Surrogate-model predictions

{"formula": "monoclinic HfO2", "case": "Te on the O site paired with a O vacancy [0]", "xc": "estimated r2SCAN", "migration barrier [eV]": 3.32}